Rough figures, taken from calculations and perturbed at random.

Note on Mg replacing Zn paired with Na replacing Zn (Mg_Zn–Na_Zn) in B4 zinc oxide (remark: a level of Mg_Zn–Na_Zn(0) may be missing; a level of Na_Zn may be missing): binding energy (positive if they attract) (between neutral defects) with approximate HSE06 is 0.32 eV.
The approximate HSE06 number for the binding energy (positive if they attract) (between neutral defects) of Y replacing Zr paired with Y replacing Zr (Y_Zr–Y_Zr) in zircon-type ZrSiO₄ is 0.24 eV.
The predicted binding energy (positive if they attract) (between neutral defects) for C replacing Si paired with Mg replacing Si (C_Si–Mg_Si) in α-quartz silica (P3₂21, No. 154) (remark: C_Si–Mg_Si can rearrange into a lower defect; the host may rearrange around Mg_Si(0)), using approximate HSE06, is about 1.9 eV.
The binding energy (positive if they attract) (between neutral defects) that approximate HSE06 assigns to an interstitial H atom paired with an interstitial H atom (Hᵢ–Hᵢ) in c-boron arsenide is 1.9 eV.
Q: What is the approximate HSE06 binding energy (positive if they attract) (between neutral defects) for a substitutional Bi impurity paired with a substitutional Zn impurity (Bi_Si–Zn_Si) in silicon-I? A: about 1.78 eV.
For reference, the approximate HSE06 binding energy (positive if they attract) (between neutral defects) for B replacing Si paired with Sn replacing Ge (B_Si–Sn_Ge) in zinc-blende Si₀.₅Ge₀.₅ (an ordered alloy) (remark: B_Si–Sn_Ge(-1) can rearrange into a lower defect; B_Si(-1) can rearrange into a lower defect; Sn_Ge(0) can rearrange into a lower defect) is -0.18 eV.
Question: For Al replacing Hf paired with an O vacancy defect (Al_Hf–Vac_O) in monoclinic hafnia (P2₁/c, No. 14), what is the binding energy (positive if they attract) (between neutral defects) in approximate HSE06? Answer: 3.8 eV.
At the approximate HSE06 level, the binding energy (positive if they attract) (between neutral defects) for a substitutional Te impurity paired with a substitutional Te impurity (Te_Si–Te_Si) in diamond cubic silicon is 1.11 eV.
Question: For Al replacing Si paired with P replacing Si (Al_Si–P_Si) in hafnon (hafnium silicate), what is the binding energy (positive if they attract) (between neutral defects) in approximate HSE06? Answer: about 6.64 eV.
Method: approximate HSE06; property: binding energy (positive if they attract) (between neutral defects); structure: Ge replacing Ga paired with an interstitial H atom (Ge_Ga–Hᵢ) in beta-gallium(III) oxide; value: 0.95 eV.
For the binding energy (positive if they attract) (between neutral defects) of an O vacancy defect paired with an interstitial H atom (Vac_O–Hᵢ) in IGZO (InGaZnO₄) (P2/m, No. 10, an ordered alloy), approximate HSE06 yields about 1.2 eV.
With approximate HSE06, the binding energy (positive if they attract) (between neutral defects) for a substitutional P impurity paired with a substitutional Sn impurity (P_C–Sn_C) in diamond (carbon) is about -1.54 eV.
The table lists the approximate HSE06 binding energy (positive if they attract) (between neutral defects) for a substitutional P impurity paired with a Si self-interstitial (P_Si–Siᵢ) in c-silicon (remark: P_Si–Si_i(0) has rearranged away from the named sites) as 0.9 eV.
The short answer is that the approximate HSE06 binding energy (positive if they attract) (between neutral defects) for Nb replacing Ti paired with an interstitial H atom (Nb_Ti–Hᵢ) in antiferrodistortive STO (remark: sensitive to the host's soft mode; the perfect host can distort, which the reference lacks) is -0.3 eV.
Using approximate HSE06, we find that the binding energy (positive if they attract) (between neutral defects) for a substitutional C impurity paired with an interstitial Cu atom (C_Si–Cuᵢ) in diamond cubic silicon (Fd3̄m, No. 227) (remark: C_Si–Cu_i(0) is lower with its parts further apart) is about -0.35 eV.
With exchange and correlation described by approximate HSE06, the binding energy (positive if they attract) (between neutral defects) for Al replacing Zn paired with F replacing O (Al_Zn–F_O) in B4 zinc oxide is about -0.58 eV.
Estimated binding energy (positive if they attract) (between neutral defects) for a vacancy of Sn next to interstitial H in rutile SnO2 (P42/mnm) (remark: the host may rearrange around v_Sn–H_i(0); v_Sn–H_i can rearrange into a lower defect; v_Sn(0) can rearrange into a lower defect; the host may rearrange around v_Sn(0); v_Sn can rearrange into a lower defect) (approximate HSE06): 2.7 eV.
Within approximate HSE06, the binding energy (positive if they attract) (between neutral defects) for Li replacing Zn paired with Si replacing Ga (Li_Zn–Si_Ga) in IGZO (InGaZnO₄) (P2/m, No. 10, an ordered alloy) comes to about 3.0 eV.
